formula  symmetry  functional  predicted band gap E_g [eV]
Pd6Cu5Zn  Cmmm  ML-HSE06  0.00
rhombohedral As6 Fe3 Mn2 O24 V1  R3  ML-HSE06  2.63